Estimates, from a fitted model

For each compound: ML-estimated bandgap [eV]; ML-estimated shear modulus G [gigapascals]
ZnInGa0.85B0.15Te4 1.5 19
Na2ZnSnSe4 2.0 11
TmAlV2O8 3.3 58
Hf0.08Zr0.92O2 5.3 90
Cd0.98Zn0.02Se 1.7 16
Sn0.01Ti0.99O2 3.2 100
NdTlTe2 1.0 19
Rb3Ag9(AsS4)4 2.2 12
KZr3(LaO3)4 5.3 68
K3YSi2O7 5.9 38
HoCd4B3O10 3.7 39
C0.94In0.06 (Fd-3m) 2.7 160
AgGa0.4In0.6Se2 1.5 15
AgCuHgZrSe4 1.1 15
AgBiTeO 0.54 21
Al(ClO3)3 7.4 16
KAs3S8 2.3 9
Ca2Zn2Si3H4O12 (P21/m) 5.7 39
K2SiSe3 2.8 8.0
RbHfCuS3 1.6 26
FeBi2O4 1.6 26
SrLaO2(NO3) 4.1 30
YbAgCdP2 0.9 35
Cs2RbNdI6 3.7 5.2
Al0.8In0.2P 2.4 44
F1.9Cl0.1 5.1 3.8
KTe4 0.8 8
CsCd4Ga5O12 2.9 41
NiO0.98F0.02 3.9 90
MnNaTaO4 3.0 55
Sr0.24Pb0.76Se 0.79 26
Mn2B2NiO6 3.7 58